Predictions of a model fitted to DFT for known or invented materials (not simulated directly):

[ML-r²SCAN+rVV10] hexagonal zinc oxide (11-20) with a rhombohedral germanium telluride (11-20) overlayer (remark: this method failed a lab check): ideal work of separation (W_sep) = 0.8 J/m²
[ML-HSE06 + spin-orbit coupling] Ge0.5625Si0.4375/Si0.90625Ge0.0625Sn0.03125 heterojunction on a (001) In0.125Al0.875As substrate (remark: this method failed a lab check): barrier height for electrons going from the first layer to the second layer = -0.3 eV
[ML-DFT (r2SCAN)] Ba2CaMnO6 (barium calcium manganese oxide) (space group C2/c, monoclinic), (111) slab: vacuum work function = 4.6 eV
[ML-hybrid DFT (HSE06)] MgAl2C2 (magnesium aluminum carbide) (space group P-3m1, trigonal), boron on the carbon site (remark: further charges may be stable): (-/0) thermodynamic transition level above the valence band edge = 0.5 eV
[ML-DFT (r2SCAN)] Sc-Ga-Sn-Rh compound Sc3Ga2SnRh2 (space group C2/m, monoclinic), neutral gallium vacancy, μ_Ga at the Ga-rich limit: energy of formation = 2.0 eV
[ML-hybrid DFT (HSE06)] Ba2MgSeO6 (space group Fm-3m), (100) surface, from the bulk band edges: VBM depth below vacuum = 4.8 eV
[ML-r²SCAN+rVV10] tetragonal BaCu2O2 (001) with a cubic LaMg (100) overlayer (remark: this method failed a lab check): ideal work of separation (W_sep) = 2.7 J/m²
[ML-r²SCAN+rVV10 with HSE06 band edges] zirconium carbide (100)/1L-ZrNCl junction (remark: this method failed a lab check): Schottky barrier Φn = 0.1 eV
[ML-r²SCAN+rVV10 with HSE06 band edges] cubic gallium phosphide (100) on a cubic gallium arsenide (100) substrate: barrier height for holes going from the film to the substrate = -0.5 eV
[ML-r²SCAN with HSE06 band edges] TaNi2 on 4H-SiC(0001) (remark: this method failed a lab check): Schottky barrier Φn = 1.4 eV
[ML-hybrid DFT (HSE06)] Cd3HgRu4Cl6F18 (space group C2): estimated Eg = 2.2 eV
[ML-r²SCAN with HSE06 band edges] ZrCu5/β-Ga2O3 (001) contact (remark: this method failed a lab check): Schottky barrier Φn = 0.1 eV
[ML-r²SCAN with HSE06 band edges] YPt2/F-terminated diamond (111) contact (remark: this method failed a lab check): Schottky barrier Φn = 0.5 eV
[ML-r²SCAN+rVV10 with HSE06 band edges] rhombohedral RbLuSe2 (0001) on a hexagonal aluminum nitride (10-10) substrate, lattice match 2: barrier height for holes going from the film to the substrate = 4.3 eV
[ML-HSE06 + spin-orbit coupling] aluminum arsenide/Al0.4375In0.5625As heterojunction on a (001) GaAs substrate (remark: this method failed a lab check): barrier height for holes going from the first layer to the second layer = -0.5 eV
[ML-r²SCAN+rVV10] a-TaSbSe (atomic ratio Ta:Sb:Se = 24:21:55) (remark: a learned potential made the glass): gravimetric density = 6.9 g/cm3